Estimated by a model fitted to DFT

ML-HSE06 gives a vacancy–Ta defect pair (VGe–TaGe) in quartz-type germanium dioxide (remark: shallow levels aren't counted) a transition level above valence band (+1/0) of 2.26 eV.
ML-HSE06 predicts that a Co–Ti defect pair ($\mathrm{Co_{i}}$–$\mathrm{Ti_{Hf}}$) in baddeleyite-type hafnium oxide (remark: shallow levels aren't counted) has a transition level above valence band (+3/+2) of 1.46 eV.
surrogate HSE06 predicts that an Y–Li defect pair (YCa–LiCa) in cubic calcium fluoride has a binding energy (positive if they attract) (between neutral defects) of 8.12 eV.
ML-HSE06 predicts that a W–N defect pair (WZn–NSe) in zinc selenide (remark: shallow levels aren't counted) has a transition level below conduction band (+1/0) of 0.76 eV.
estimated HSE06 predicts that a Na–Ca defect pair ($\mathrm{Na_{i}}$–$\mathrm{Ca_{C}}$) in 4H-silicon carbide has a binding energy (positive if they attract) (Ca_C(-2) + Na_i(+1) → Ca_C–Na_i(-1)) of 1.51 eV.
ML-HSE06 gives $\mathrm{V_{As}}$-mediated $\mathrm{P_{As}}$ diffusion in gallium arsenide (q=+3) a migration barrier of 2.02 eV.
ML-estimated HSE06 predicts that F on O's site next to Se on O's site in HfZrO4 (space group Pc) (an ordered alloy) has a binding energy (positive if they attract) (F_O(-1) + Se_O(-2) → F_O–Se_O(-3)) of 0.74 eV.
ML-predicted HSE06 predicts that a Li–Ga defect pair (LiAl–GaO) in α-alumina has a binding energy (positive if they attract) (Ga_O(+1) + Li_Al(-2) → Ga_O–Li_Al(-1)) of 1.82 eV.
surrogate r2SCAN predicts that Sr migration by the vacancy mechanism in TaN (space group P-6m2) (WC-type, on Ta's site, paired with a vacancy of Ta) has a migration barrier of 4.03 eV.
ML-estimated HSE06 gives N on O's site next to Na on Si's site in Si2N2O (space group Cmc21) a binding energy (positive if they attract) (N_O(+1) + Na_Si(+1) + h⁺ → N_O–Na_Si(+3)) of 3.38 eV.
ML-predicted HSE06 predicts that a Ta–Si defect pair (TaW–SiW) in 2H-tungsten diselenide has a binding energy (positive if they attract) (Fermi level at the conduction band's bottom) of -0.89 eV.
ML-predicted HSE06 gives a Ti–C defect pair (TiIn–CAs) in CuAu-I ordered GaInAs$_{2}$ (space group P$\bar{4}$m2) (ordered mixed crystal) a binding energy (positive if they attract) (C_As(-1) + Ti_In(+1) → C_As–Ti_In(0)) of 0.28 eV.